Source of all values: a machine-learned model estimating the named method's output, not calculations or measurements. Some random noise has been added.

Within estimated HSE06, the pairing energy (isolated neutral defects minus neutral pair, positive if bound) for the centre in bixbyite Sc2O3 resulting from the capture of an interstitial N atom by a vacant Sc site comes to about 4.0 eV.
If estimated HSE06 is used for a complex of a single Y atom replacing B and the Cr interstitial at nearest-neighbour separation in cubic BN, the resulting neutral-pair binding energy is 1.12 eV.
Q: What is the estimated HSE06 binding energy (neutral pair relative to its separate neutral parts, positive if bound) for Y occupying one Ga site next to substitutional Te on the As site in InGaAs2? A: about 0.1 eV.
Method: estimated HSE06; property: defect-pair binding energy (all species neutral, positive for attraction); structure: interstitial Ta paired with Cd on the Zn sublattice at nearest-neighbour distance in ZnO; value: about 0.49 eV.
With estimated HSE06, the pair binding energy (energy of the isolated neutral defects minus that of the neutral pair) for the first-neighbour pair formed by S at an interstitial site and a single N interstitial in α-Al2O3 is 3.28 eV.
Estimated HSE06 | the Au-on-Ti substitution and F at an interstitial site side by side in rutile TiO2 | association energy (energy released on pairing, with all species neutral) | 0.82 eV
Checked the estimated HSE06 neutral-pair binding energy (positive when the pair is more stable than its separate neutral parts) for the nearest-neighbour pair of the Te-on-O substitution and N occupying one O site in polar orthorhombic HfO2 and got 1.8 eV.
For a system consisting of the 1NN complex of a single Te atom replacing O with the Cu interstitial in rutile TiO2 (remark: all defects neutral), the estimated HSE06 pairwise binding energy is -1.0 eV.
Estimated HSE06 pairing energy (isolated neutral defects minus neutral pair, positive if bound) for an adsorbed Ru atom immediately neighbouring a single In atom replacing Te in monolayer MoTe2: 1.4 eV.
Within the estimated HSE06 approximation, the defect-pair binding energy for the Cr-on-Ti substitution and the Cr interstitial in adjacent positions in the TiO2 (I41/amd) lattice (remark: all defects neutral) takes the value 3.3 eV.
The defect-pair binding energy (all species neutral, positive for attraction) that estimated HSE06 assigns to C at an interstitial site and C occupying one N site on neighbouring sites in bulk hexagonal BN is 2.6 eV.
With exchange and correlation described by estimated HSE06, the association energy (energy released on pairing, with all species neutral) for As occupying one Hf site paired with a single Ni interstitial at nearest-neighbour distance in polar orthorhombic HfO2 is 2.3 eV.
The complex binding energy (sum of the two neutral formation energies minus that of the neutral pair) for ZrO2 (P21/c) with substitutional H on the O site sitting right next to the B_i defect, according to estimated HSE06, is 1.36 eV.
With the estimated HSE06 functional, the binding energy (separated minus paired, all defects neutral) for the Cl-on-P substitution as a nearest neighbour of substitutional Hf on the Ga site in GaP works out to 0.65 eV.
